Properties predicted by machine learning for materials that may not exist

## Td-WTe2/ML bismuth telluride
ML-r2SCAN+rVV10 with HSE06 band edges results
remark: this method failed a lab check
electron Schottky barrier: -0.25 eV